compound & functional & remark & formation energy [eV/atom] \\
\hline
a-Te-As-Si (17 at.% As and 14 at.% Si, balance Te) & ML-r2SCAN+D3 & a learned potential made the glass & 0.08 \\
amorphous Ge29Si8Sb10Se38Te15 & ML-r2SCAN+D3 & a learned potential made the glass & -0.11 \\
amorphous silicon magnesium yttrium oxide (Mg/(Si+Mg+Y) = 0.23, Y/(Si+Mg+Y) = 0.05) & ML-r2SCAN & a learned potential made the glass & -2.96 \\
a-Te-Mn-Si-Se (30 at.% Mn, 6 at.% Si and 6 at.% Se, balance Te) & ML-r2SCAN+D3 & a learned potential made the glass & -0.31 \\
amorphous Ti53La36Si11 oxide & ML-r2SCAN & a learned potential made the glass & -3.24 \\
amorphous silicon yttrium tantalum aluminum oxide (Y/(Si+Y+Ta+Al) = 0.27, Ta/(Si+Y+Ta+Al) = 0.2, Al/(Si+Y+Ta+Al) = 0.19) & ML-r2SCAN & a learned potential made the glass & -3.21 \\
amorphous As18S82 & ML-r2SCAN+D3 & a learned potential made the glass & 0.02 \\
amorphous aluminum silicon tantalum oxide (Al₀.₈₁Si₀.₁₁Ta₀.₀₈O₁.₆₃₅) & ML-r2SCAN & a learned potential made the glass & -3.08 \\
amorphous aluminum silicon magnesium scandium oxide (Si/(Al+Si+Mg+Sc) = 0.42, Mg/(Al+Si+Mg+Sc) = 0.08, Sc/(Al+Si+Mg+Sc) = 0.06) & ML-r2SCAN & a learned potential made the glass & -3.04 \\
amorphous silicon strontium yttrium oxide (Sr/(Si+Sr+Y) = 0.13, Y/(Si+Sr+Y) = 0.11) & ML-r2SCAN & a learned potential made the glass & -3.07 \\
amorphous silicon magnesium tantalum titanium oxide (Mg/(Si+Mg+Ta+Ti) = 0.29, Ta/(Si+Mg+Ta+Ti) = 0.16, Ti/(Si+Mg+Ta+Ti) = 0.05) & ML-r2SCAN & a learned potential made the glass & -2.94 \\
a-Se-Sb-Te (7 at.% Sb and 6 at.% Te, balance Se) & ML-r2SCAN+D3 & a learned potential made the glass & 0.07 \\
amorphous aluminum yttrium silicon oxide (Y/(Al+Y+Si) = 0.23, Si/(Al+Y+Si) = 0.07) & ML-r2SCAN & a learned potential made the glass & -3.27 \\
a-Ge-Te-Se-Sb (25 at.% Te, 18 at.% Se and 8 at.% Sb, balance Ge) & ML-r2SCAN+D3 & a learned potential made the glass & 0.01 \\
amorphous Si21Ga13Se57S9 & ML-r2SCAN+D3 & a learned potential made the glass & -0.45 \\
a-Te-Si-Ge-Se-As (23 at.% Si, 13 at.% Ge, 11 at.% Se and 7 at.% As, balance Te) & ML-r2SCAN+D3 & a learned potential made the glass & 0.00 \\
amorphous Ta79As18Mg3 oxide & ML-r2SCAN & a learned potential made the glass & -2.70 \\
a-Te-As-Ge-Se (23 at.% As, 19 at.% Ge and 12 at.% Se, balance Te) & ML-r2SCAN+D3 & a learned potential made the glass & 0.06 \\
amorphous Si42Y31Al17Tc10 oxide & ML-r2SCAN & a learned potential made the glass & -3.07 \\
a-Ga-S-Te-Sb (24 at.% S, 23 at.% Te and 17 at.% Sb, balance Ga) & ML-r2SCAN+D3 & a learned potential made the glass & -0.37 \\
a-SiAlYON (22.1 at.% Si, 7.9 at.% Al, 7.5 at.% Y, 53.2 at.% O and 9.4 at.% N) & ML-r2SCAN & a learned potential made the glass & -2.82 \\
a-SiAlON (34.6 at.% Si, 3 at.% Al, 39.9 at.% O and 22.5 at.% N) & ML-r2SCAN & a learned potential made the glass & -2.15 \\
amorphous Ge21Si21Ga58 & ML-r2SCAN+D3 & a learned potential made the glass & -0.40 \\
amorphous As13Al19Si7Se61 & ML-r2SCAN+D3 & a learned potential made the glass & -0.51 \\